Estimated by a model fitted to DFT

{"formula": "Pd(111)/Li2CO3(001)", "xc": "ML-r2SCAN+rVV10", "remark": "this method failed a lab check: a work of adhesion's change between two substrates", "work of separation [J/m²]": 0.56}
{"formula": "Sb2Te(0001) (P-3m1)/TiTc(110) (Pm-3m) interface", "xc": "ML-r2SCAN+rVV10", "work of separation [J/m²]": 2.38}
{"formula": "Cd(0001)/Pd2Si(0001)", "xc": "ML-r2SCAN+rVV10", "remark": "this method has passed no lab check, and failed one on pairs that react", "work of separation [J/m²]": 2.07}
{"formula": "Sr(111)/La2SiO5(100)", "xc": "ML-r2SCAN+rVV10", "remark": "this method failed a lab check: a work of adhesion's change between two substrates", "work of separation [J/m²]": 0.76}
{"formula": "ZrTe3(10-1) (P21/m)/Zn(0001) (P63/mmc) interface", "xc": "ML-r2SCAN+rVV10", "work of separation [J/m²]": 0.66}
{"formula": "Pd5B2(100) (C2/c)/ZnSiN2(010) (Pna21) interface", "xc": "ML-r2SCAN+rVV10", "remark": "this method failed a lab check: work of separation", "work of separation [J/m²]": 2.16}
{"formula": "InP(110) (F-43m)/LaInO3(100) (Pnma) interface", "xc": "ML-r2SCAN+rVV10", "work of separation [J/m²]": 1.31}
{"formula": "ZnS(100) (F-43m)/PbTiO3(100) (Pm-3m) interface", "xc": "ML-r2SCAN+rVV10", "work of separation [J/m²]": 1.28}
{"formula": "C2/c Ta2O5(110) on P-3m1 MgBr2(0001)", "xc": "ML-r2SCAN+rVV10", "work of separation [J/m²]": 0.29}
{"formula": "Cs2TeCl6(110) (Fm-3m)/CaPtO3(110) (Cmcm) interface", "xc": "ML-r2SCAN+rVV10", "work of separation [J/m²]": 0.67}
{"formula": "Au(111) (Fm-3m)/ZrTe5(010) (Cmcm) interface", "xc": "ML-r2SCAN+rVV10", "work of separation [J/m²]": 0.7}
{"formula": "Fm-3m Co2FeAl(111) on I4/m Ga2Te5(100)", "xc": "ML-r2SCAN+rVV10", "remark": "this method failed a lab check: work of separation", "work of separation [J/m²]": 2.29}